Surrogate-model predictions

Compound, Method, Remark, W_sep [J/m²]
orthorhombic Y3Ge5(001)/tetragonal Cu2CdGeSe4(001) junction, ML-predicted r²SCAN+rVV10, this method failed a lab check: work of separation, 1.1
Pm-3n Nb3Au(110) on F-43m ZnTe(110), ML-predicted r²SCAN+rVV10, this method failed a lab check: work of separation, 2.2
C2/m Ga2O3(100) on P63/mmc YCuO2(11-22), ML-predicted r²SCAN+rVV10, -, 1.1
cubic Nb3Pt(111)/Mn5Si3-type Ti5Si3(0001) junction, ML-predicted r²SCAN+rVV10, -, 4.7